Properties predicted by machine learning for known or invented materials:

AuBi3 (Im-3)
functional: ML-r2SCAN+rVV10
hydrostatic bulk modulus: 60 GPa

Ca3AlP (Pnma)
functional: ML-r2SCAN+rVV10
volume: 28.1 Å³/atom